Machine-learning estimates, not calculations

[ML-predicted hybrid DFT (HSE06)] m-hafnium dioxide, (N_i + As_O) complex (remark: shallow levels aren't counted): (2-/4-) level relative to the valence band maximum = 4.02 eV
[estimated hybrid DFT (HSE06)] theta-aluminium oxide, (Zr_Al + S_O) complex (remark: shallow levels aren't counted): (1+/0) level relative to the valence band maximum = 5.05 eV
[surrogate hybrid DFT (HSE06)] m-zirconium oxide, vanadium interstitial next to yttrium replacing zirconium (remark: shallow levels aren't counted): (0/1-) level relative to the valence band maximum = 4.25 eV